Estimated by a model fitted to DFT

Calculations on the 1NN complex of the P-on-Zn substitution with H at an interstitial site in wurtzite ZnO (P63mc) with ML-estimated HSE06 (remark: shallow levels aren't counted) yield a +4/+2 level, VBM-referenced of 1.18 eV.